Predictions of a model fitted to DFT for known or invented materials (not calculations).

When amorphous Sn31Sb9Te60 (at.%) is calculated with ML-DFT-r2SCAN (remark: a learned potential made the glass), the static dielectric constant is 41.8.
We ran ML-r2SCAN+rVV10 on amorphous (In2O3)0.183(MgO)0.32(SnO2)0.272(HfO2)0.225 (remark: a learned potential made the glass) and found that its density is 6.64 g/cm³.